| crystal | functional | remark | result |
|---|---|---|---|
| a-Te-La-O-N (cation ratio Te:La = 58:42, N/(N+O) = 0.25) | ML-r2SCAN meta-GGA | a learned potential made the glass | estimated gap with tail states 2.3 eV |
| a-Sr-Si-Ta-O-N (cation ratio Sr:Si:Ta = 36:33:31, N/(N+O) = 0.32) | ML-HSE06 hybrid DFT | a learned potential made the glass | estimated gap with tail states 3.7 eV |
| amorphous As16Sb10Se74 | ML-r2SCAN+D3 | a learned potential made the glass | estimated gap without tail states 1.4 eV |
| a-Si-Ga-O-N (cation ratio Si:Ga = 54:46, N/(N+O) = 0.3) | ML-HSE06 hybrid DFT | a learned potential made the glass | estimated gap with tail states 3.9 eV |
| amorphous Si60Ta29Mg6Sc5 oxide | ML-HSE06 hybrid DFT | a learned potential made the glass | estimated gap with tail states 5.1 eV |
| a-Ga–Ge–S (13 at.% Ga, 19 at.% Ge and 68 at.% S) | ML-HSE06 hybrid DFT | a learned potential made the glass | estimated gap without tail states 2.8 eV |
| amorphous Si23Se77 | ML-HSE06 hybrid DFT | a learned potential made the glass | estimated gap without tail states 2.7 eV |
| a-Ga–Te (22 at.% Ga and 78 at.% Te) | ML-r2SCAN+D3 | a learned potential made the glass | estimated gap without tail states 1.0 eV |
| a-Ge–Si–Se (61 at.% Ge, 14 at.% Si and 25 at.% Se) | ML-HSE06 hybrid DFT | a learned potential made the glass | estimated gap without tail states 1.6 eV |
| a-SiAlYOx (Si:Al:Y = 44:43:13) | ML-HSE06 hybrid DFT | a learned potential made the glass | estimated gap with tail states 5.7 eV |
| a-Si-Ta-Al-O-N (cation ratio Si:Ta:Al = 78:12:10, N/(N+O) = 0.34) | ML-HSE06 hybrid DFT | a learned potential made the glass | estimated gap with tail states 3.6 eV |
| a-AlGeLaOx (Al:Ge:La = 64:22:14) | ML-HSE06 hybrid DFT | a learned potential made the glass | estimated gap with tail states 5.1 eV |
| amorphous Al68Si28Ti4 oxide | ML-r2SCAN meta-GGA | a learned potential made the glass | estimated gap with tail states 3.3 eV |
| a-Si-La-O-N (cation ratio Si:La = 80:20, N/(N+O) = 0.14) | ML-r2SCAN meta-GGA | a learned potential made the glass | estimated gap with tail states 3.7 eV |
| amorphous Si84V16 oxynitride with 32% N | ML-HSE06 hybrid DFT | a learned potential made the glass | estimated gap with tail states 3.2 eV |
| a-Si–As–S (25 at.% Si, 6 at.% As and 69 at.% S) | ML-r2SCAN+D3 | a learned potential made the glass | estimated gap without tail states 2.9 eV |
| a-Ga–Ge–Te–Se–S (11 at.% Ga, 17 at.% Ge, 9 at.% Te, 37 at.% Se and 26 at.% S) | ML-r2SCAN+D3 | a learned potential made the glass | estimated gap without tail states 1.6 eV |
| amorphous Sr56Si44 oxynitride with 10% N | ML-r2SCAN meta-GGA | a learned potential made the glass | estimated gap with tail states 3.4 eV |
| a-Ga–As–S (13 at.% Ga, 29 at.% As and 58 at.% S) | ML-r2SCAN+D3 | a learned potential made the glass | estimated gap without tail states 1.8 eV |
| amorphous Ni19Te24Se57 | ML-r2SCAN+D3 | a learned potential made the glass | estimated gap without tail states 1.3 eV |
| amorphous Ge37Se44Te19 | ML-HSE06 hybrid DFT | a learned potential made the glass | estimated gap without tail states 1.7 eV |
| a-Si-Ta-O-N (cation ratio Si:Ta = 94:6, N/(N+O) = 0.16) | ML-r2SCAN meta-GGA | a learned potential made the glass | estimated gap with tail states 3.0 eV |
| a-GeAlOx (Ge:Al = 72:28) | ML-r2SCAN meta-GGA | a learned potential made the glass | estimated gap with tail states 3.6 eV |
| a-MgAlHfOx (Mg:Al:Hf = 52:27:21) | ML-HSE06 hybrid DFT | a learned potential made the glass | estimated gap with tail states 4.9 eV |